A fitted model's guesses for known or invented materials.

ML-r²SCAN+rVV10 run on wurtzite-derived Zn₂PN₃(100)/tetragonal CdAs₂(100) junction, fit 2 (remark: this method failed a lab check) finished: work per unit area to separate the interface into two free surfaces = 0.78 J m-2
ML-r²SCAN+rVV10 run on tetragonal Sn(110)/cubic SnSe(100) junction (remark: this method failed a lab check) finished: work per unit area to separate the interface into two free surfaces = 0.61 J m-2
ML-r²SCAN+rVV10 run on hexagonal BeO(0001)A/CsCl-type YbPd(110) junction (remark: this method failed a lab check) finished: work per unit area to separate the interface into two free surfaces = 1.98 J m-2
ML-r²SCAN+rVV10 run on stannite Cu₂CdSnTe₄(001)/InSe(0001) (P6̄m2) junction (remark: this method failed a lab check) finished: work per unit area to separate the interface into two free surfaces = 0.27 J m-2
ML-r²SCAN+rVV10 run on P63/m Nb3S4(10-10) on F-43m GaAs(100) (remark: this method failed a lab check) finished: work per unit area to separate the interface into two free surfaces = 1.22 J m-2
ML-r²SCAN+rVV10 run on hexagonal InGaO₃(112̄0)/tetragonal HfO₂(101) junction, fit 4 (remark: this method failed a lab check) finished: work per unit area to separate the interface into two free surfaces = 1.65 J m-2
ML-r²SCAN+rVV10 run on tetragonal MoSi₂(101)/tetragonal FePt(100) junction (remark: this method failed a lab check) finished: work per unit area to separate the interface into two free surfaces = 4.11 J m-2
ML-r²SCAN+rVV10 run on trigonal TiS₂(0001)/trigonal ZrTe₂(0001) junction (remark: this method failed a lab check) finished: work per unit area to separate the interface into two free surfaces = 0.31 J m-2
ML-r²SCAN+rVV10 run on tetragonal La₂O₂Te(101)/α-CdP₂(100) junction (remark: this method failed a lab check) finished: work per unit area to separate the interface into two free surfaces = 0.68 J m-2
ML-r²SCAN+rVV10 run on Fm-3m Co(110) on P3121 IrGe4(0001) (remark: this method failed a lab check) finished: work per unit area to separate the interface into two free surfaces = 3.62 J m-2
ML-r²SCAN+rVV10 run on WC-type ZrTe(101̄1)/cubic Si(111) junction (remark: this method failed a lab check) finished: work per unit area to separate the interface into two free surfaces = 2.46 J m-2
ML-r²SCAN+rVV10 run on I4mm BaSrTi2O6(110) [perovskite (100)] on P4mm SrSnO3(100) (remark: this method failed a lab check) finished: work per unit area to separate the interface into two free surfaces = 2.99 J m-2
ML-r²SCAN+rVV10 run on tetragonal Ba₂OTe(001)/tetragonal Nb₅Se₄(100) junction (remark: this method failed a lab check) finished: work per unit area to separate the interface into two free surfaces = 0.41 J m-2
ML-r²SCAN+rVV10 run on cubic K₂O(111)/monoclinic Nb₂O₅(100) junction (remark: this method failed a lab check) finished: work per unit area to separate the interface into two free surfaces = 0.62 J m-2
ML-r²SCAN+rVV10 run on rhombohedral GeSb₂Te₄(0001)/orthorhombic YCuS₂(001) junction (remark: this method failed a lab check) finished: work per unit area to separate the interface into two free surfaces = 0.32 J m-2
ML-r²SCAN+rVV10 run on hexagonal V₂AlC(0001)/cubic CdS(110) junction (remark: this method failed a lab check) finished: work per unit area to separate the interface into two free surfaces = 2.71 J m-2
ML-r²SCAN+rVV10 run on orthorhombic LiC(011)/cubic GaP(111)B junction (remark: this method failed a lab check) finished: work per unit area to separate the interface into two free surfaces = 0.97 J m-2
ML-r²SCAN+rVV10 run on tetragonal MnAl(101)/orthorhombic Ag₂BaSnSe₄(001) junction (remark: this method failed a lab check) finished: work per unit area to separate the interface into two free surfaces = 1.30 J m-2
ML-r²SCAN+rVV10 run on orthorhombic SrCaGe(001)/tetragonal SnO₂(100) junction (remark: this method failed a lab check) finished: work per unit area to separate the interface into two free surfaces = 2.03 J m-2
ML-r²SCAN+rVV10 run on cubic SrS(100)/cubic AlAs(110) junction (remark: this method failed a lab check) finished: work per unit area to separate the interface into two free surfaces = 0.41 J m-2
ML-r²SCAN+rVV10 run on trigonal MgBr₂(0001)/Heusler Co₂FeGa(110) junction (remark: this method failed a lab check) finished: work per unit area to separate the interface into two free surfaces = 0.32 J m-2
ML-r²SCAN+rVV10 run on cubic ZrB₁₂(100)/cubic Ni₃Ge(100) junction (remark: this method failed a lab check) finished: work per unit area to separate the interface into two free surfaces = 4.86 J m-2
ML-r²SCAN+rVV10 run on bcc Na(110)/L12 CuAu₃(111) junction (remark: this method failed a lab check) finished: work per unit area to separate the interface into two free surfaces = 1.53 J m-2
ML-r²SCAN+rVV10 run on tetragonal YSi₂(103)/orthorhombic LaScO₃(111) junction (remark: this method failed a lab check) finished: work per unit area to separate the interface into two free surfaces = 1.36 J m-2